Zn9Si2Mo3Ir4 (No. 12)
functional: ML-r2SCAN meta-GGA
daylight through a 10 nm film: 19.7 %

GeSb3 (No. 166)
functional: ML-r2SCAN meta-GGA
daylight through a 10 nm film: 13.0 %

Ca2SiAu6 (No. 12)
functional: ML-r2SCAN meta-GGA
daylight through a 10 nm film: 30.7 %

RhLa3Au2 (No. 26)
functional: ML-r2SCAN meta-GGA
daylight through a 10 nm film: 33.7 %

MgCu2Ti2 (No. 166)
functional: ML-r2SCAN meta-GGA
daylight through a 10 nm film: 22.2 %

AgInSn2 (No. 63)
functional: ML-r2SCAN meta-GGA
daylight through a 10 nm film: 13.8 %

La3Ir4In4 (No. 71)
functional: ML-r2SCAN meta-GGA
daylight through a 10 nm film: 20.9 %

Ni6MgGe (No. 187)
functional: ML-r2SCAN meta-GGA
daylight through a 10 nm film: 24.8 %

La3Sc9CrCu63Au2 (No. 1)
functional: ML-r2SCAN meta-GGA
daylight through a 10 nm film: 28.0 %

BaGa2Sn (P21/m)
functional: ML-r2SCAN meta-GGA
daylight through a 10 nm film: 20.6 %

AuRu4P3 (No. 186)
functional: ML-r2SCAN meta-GGA
daylight through a 10 nm film: 25.7 %

InGa14Rh (Pm-3)
functional: ML-r2SCAN meta-GGA
daylight through a 10 nm film: 9.8 %